According to ML-r2SCAN, Zr2Ir3 (space group Fdd2) has a smallest intraband plasma frequency of 2.06 eV. At the ML-r2SCAN level, Li2Se6UV2 (space group #12) shows a smallest intraband plasma frequency of 0.32 eV. According to ML-r2SCAN, Au4La2NPt3 (space group #115) has a smallest intraband plasma frequency of 2.54 eV. According to ML-r2SCAN, Au2Pr3Pt (space group #123) has a smallest intraband plasma frequency of 4.37 eV. At the ML-r2SCAN level, GaOTi3 (space group #63) shows a smallest intraband plasma frequency of 1.94 eV. At the ML-r2SCAN level, AgNbS2 (space group #187) shows a smallest intraband plasma frequency of 0.87 eV. At the ML-r2SCAN level, CuNi3Y4 (space group #25) shows a smallest intraband plasma frequency of 2.57 eV. At the ML-r2SCAN level, LiMnSi (space group #63) shows a smallest intraband plasma frequency of 1.58 eV. According to ML-r2SCAN, CrIn5Zr (space group #123) has a smallest intraband plasma frequency of 3.74 eV. According to ML-r2SCAN, CSn3Y5 (space group #193) has a smallest intraband plasma frequency of 1.22 eV. At the ML-r2SCAN level, Ge5La4Rh9 (space group #166) shows a smallest intraband plasma frequency of 2.26 eV. According to ML-r2SCAN, ZrFe7 (space group I4/mmm) has a smallest intraband plasma frequency of 3.68 eV. According to ML-r2SCAN, Ag10MgSr (space group #47) has a smallest intraband plasma frequency of 5.28 eV. According to ML-r2SCAN, Ca2LaNi9 (space group R-3m) has a smallest intraband plasma frequency of 2.48 eV. At the ML-r2SCAN level, Ba2Pd9Sr (space group #166) shows a smallest intraband plasma frequency of 1.88 eV. At the ML-r2SCAN level, CuMg3Pt2 (space group #12) shows a smallest intraband plasma frequency of 5.31 eV.